Estimated by a model fitted to DFT

Within ML-estimated r2SCAN, the 0 state of the S_O–V_O complex in GeO2 (rutile) is found to have a migration energy of 4.24 eV.

Within ML-estimated r2SCAN, Ni_Si bound to a nearest-neighbour Si vacancy in charge state +2 in silicon is found to have an activation energy for migration of 1.4 eV.

As atom at an interstitial site, q = +1 in WSe2 (P63/mmc) (bulk 2H) was studied in ML-estimated HSE06, where its energy barrier for diffusion (excluding formation) equals 1.02 eV.

Bi_Si bound to a nearest-neighbour Si vacancy in orthorhombic NiSi was studied in ML-predicted r2SCAN, where its migration enthalpy equals 1.99 eV.

Vacancy-assisted Pd on Ti sites (with V_Ti) in TiC (Fm-3m) (rock-salt) was studied in ML-predicted r2SCAN, where its activation energy for migration equals 4.76 eV.

Within ML-r2SCAN, S hopping via vacancies in Y3Al5O12 (Ia-3d) (garnet, on O's site, paired with a vacancy of O, charge 0) is found to have a migration barrier of 3.65 eV.

Within estimated r2SCAN, Ge hopping via vacancies in MgO (Fm-3m) (rock-salt, on Mg's site, paired with a vacancy of Mg, charge 0) is found to have an activation energy for migration of 2.56 eV.

Within ML-HSE06, interstitial Cr diffusion in BeO (P63mc) (wurtzite, charge 0) is found to have a migration enthalpy of 1.19 eV.